Machine-learning estimates, not calculations

{"formula": "trirutile MgSb2O6(101)/half-Heusler LiZnN(110)", "xc": "ML-r²SCAN+rVV10", "interface separation energy [J m-2]": 1.7}
{"formula": "tetragonal Ba2Nb5O9(001)/tetragonal Hf2Si(101)", "xc": "ML-r²SCAN+rVV10", "interface separation energy [J m-2]": 2.2}
{"formula": "rhombohedral PdCoO2(01-12)/face-centered cubic Ni(110)", "xc": "ML-r²SCAN+rVV10", "interface separation energy [J m-2]": 2.7}
{"formula": "hexagonal LaCu2(0001)/monoclinic GdNbO4(010)", "xc": "ML-r²SCAN+rVV10", "remark": "this method failed a lab check: work of separation", "interface separation energy [J m-2]": 1.3}
{"formula": "Pnma Fe3C(110) on I41/amd Sn(110)", "xc": "ML-r²SCAN+rVV10", "interface separation energy [J m-2]": 2.1}
{"formula": "Fm-3m Pt(110) on Pm-3n V3Si(100)", "xc": "ML-r²SCAN+rVV10", "interface separation energy [J m-2]": 6}
{"formula": "orthorhombic Ag3Sn(001)/orthorhombic Li2PdO2(001)", "xc": "ML-r²SCAN+rVV10", "remark": "this method failed a lab check: work of separation", "interface separation energy [J m-2]": 0.6}
{"formula": "α-Ta(110)/hexagonal CaAgAs(10-10)", "xc": "ML-r²SCAN+rVV10", "remark": "this method failed a lab check: work of separation", "interface separation energy [J m-2]": 3}